Estimated by a model fitted to DFT

| formula | symmetry | system | theory | remark | result |
|---|---|---|---|---|---|
| ZB InP | - | Li_In substitution paired with a F interstitial | estimated HSE06 | shallow levels aren't counted | transition level for -2/-3 relative to the VBM 1.25 eV |
| wurtzite AlN | P63mc | Li_i interstitial next to interstitial N | surrogate HSE06 | shallow levels aren't counted | transition level above valence band (+2/+1) 1.23 eV |
| 3C-SiC | F-43m | Be on Si's site next to interstitial vanadium (V, which isn't a vacancy) | estimated HSE06 | shallow levels aren't counted | trap level E_t − E_v (2+/+) 0.24 eV |
| HfO2 | Pca21 | Fe atom occupying a Hf site paired with interstitial K | estimated HSE06 | shallow levels aren't counted | ε(-1/-2) − E_V 6.01 eV |